Surrogate-model predictions

Q: What does ML-HSE06 give for the nearest-neighbour configuration of a single Li atom replacing Cd and Cu occupying one Cd site in zinc-blende CdTe (F-43m)?
A: The binding energy (positive if they attract) (Cu_Cd(0) + Li_Cd(-1) → Cu_Cd–Li_Cd(-1)) is 0.05 eV.

Task: estimate the ML-HSE06 result for substitutional As on the O site immediately neighbouring Mo at a site normally held by Ga in beta-Ga2O3 (C2/m) (remark: shallow levels aren't counted).
Answer: transition level below conduction band (+2/+1) 2.1 eV

Q: What does estimated r2SCAN give for the interstitial F atom in fcc Au?
A: The kinetic barrier to long-range diffusion is 0.35 eV.

Task: estimate the ML-predicted HSE06 result for Mg on Ga's site next to interstitial H in zinc-blende GaSb.
Answer: binding energy (positive if they attract) (Fermi level at the valence band's top) 0.5 eV

Q: What does ML-HSE06 give for a nearest-neighbor pair of a Mn_i interstitial and an extra, interstitial Cu atom in monoclinic HfO2 (remark: shallow levels aren't counted)?
A: The +1/0 level, VBM-referenced is 4 eV.

Task: estimate the ML-estimated HSE06 result for B on Si's site next to a vacancy of Zr in zircon (ZrSiO4) (remark: shallow levels aren't counted).
Answer: +1/0 level relative to the VBM 0.93 eV

Task: estimate the estimated HSE06 result for Nb on Ce's site next to Si on Ce's site in fluorite CeO2.
Answer: binding energy for E_F pinned at mid-gap 0.45 eV

Q: What does estimated HSE06 give for O replacing a C atom next to an extra, interstitial C atom in diamond (C) (remark: shallow levels aren't counted)?
A: The energy of the -1/-2 transition below the conduction band bottom is 0.17 eV.

Q: What does ML-HSE06 give for As on Ge's site next to interstitial Fe in diamond-cubic Ge?
A: The complex binding energy, As_Ge(+1) + Fe_i(0) → As_Ge–Fe_i(+1) is 0.04 eV.

Q: What does surrogate r2SCAN give for Sn migration by the vacancy mechanism in ZnO (P63mc) (wurtzite, on Zn's site, paired with a vacancy of Zn, charge -2)?
A: The long-range migration barrier is 1.31 eV.

Task: estimate the surrogate HSE06 result for Cl occupying one C site next to a single Ti atom replacing C in 4H-SiC.
Answer: binding energy with pair and constituents neutral 0.56 eV

Task: estimate the ML-estimated HSE06 result for a nearest-neighbor pair of Sr in place of one Ga atom and substitutional B on the Ga sublattice in zinc-blende GaP.
Answer: fixed-charge binding energy for B_Ga(0) + Sr_Ga(+1) → B_Ga–Sr_Ga(+1) 0.63 eV

Q: What does estimated HSE06 give for substitutional Zn on the B sublattice beside N substituting for B in h-BN (P63/mmc)?
A: The binding energy of the complex formed via N_B(+1) + Zn_B(0) → N_B–Zn_B(+1) is 1.97 eV.

Task: estimate the ML-predicted HSE06 result for the first-neighbour pair formed by Na at a site normally held by Al and a vacant Al site in wurtzite AlN (P63mc).
Answer: binding energy (positive if they attract) (Fermi level at the conduction band's bottom) -1.98 eV

Task: estimate the estimated HSE06 result for the Si_Ti-Cl_i complex in anatase TiO2.
Answer: binding energy (positive if they attract) (between neutral defects) 0.38 eV

Q: What does ML-predicted HSE06 give for a single F interstitial and one Pt atom in place of a host Ge atom on neighbouring sites in zinc-blende SiGe (F-43m) (an ordered alloy)?
A: The binding energy at E_F = the conduction band's bottom is 0.14 eV.

Task: estimate the ML-r2SCAN result for interstitially diffusing Ti carrying total charge +2 in bulk 2H-WSe2.
Answer: diffusion barrier 1.5 eV

Q: What does estimated HSE06 give for P on Ga's site next to interstitial F in wurtzite GaN?
A: The binding energy (positive if they attract) (Fermi level at the valence band's top) is -0.35 eV.

Q: What does ML-predicted r2SCAN give for As substituting C and migrating via a C vacancy in TiC (Fm-3m) (rock-salt)?
A: The activation energy for migration is 4.59 eV.

Q: What does estimated HSE06 give for a single Cl atom replacing As adjacent to the Se-on-As substitution in zinc-blende GaAs?
A: The binding energy (positive if they attract) (Fermi level at the valence band's top) is -0.48 eV.

Q: What does ML-HSE06 give for Li occupying one Al site and Lu occupying one Al site on neighbouring sites in theta-Al2O3?
A: The binding energy (positive if they attract) (between neutral defects) is 0.48 eV.

Q: What does estimated HSE06 give for a single C atom replacing Si and the Sr-on-Si substitution on neighbouring sites in beta-Si3N4 (P63/m) (remark: shallow levels aren't counted)?
A: The CBM-referenced depth of ε(+2/+1) is 5.65 eV.

Task: estimate the ML-estimated HSE06 result for the Sc_Zr-W_Zr pair in monoclinic ZrO2 (remark: shallow levels aren't counted).
Answer: location of ε(+2/+1) above the valence band edge 0.25 eV

Q: What does ML-HSE06 give for an extra, interstitial Mn atom beside a Fe_i interstitial in diamond cubic Si (Fd-3m)?
A: The binding energy associated with Fe_i(0) + Mn_i(0) → Fe_i–Mn_i(0) is 0.57 eV.